These calculated values have been blurred a little, so none is exact

With approximate HSE06 hybrid DFT, we obtain for a Mg dopant on a Si site neighboring interstitial H in 4H-carborundum a transition level above valence band (0/-1) of 0.46 eV. With approximate HSE06 hybrid DFT, we obtain for Al on Si's site next to Mg on Si's site in beta-Si3N4 (space group P63/m) a transition level above valence band (-1/-2) of 0.86 eV.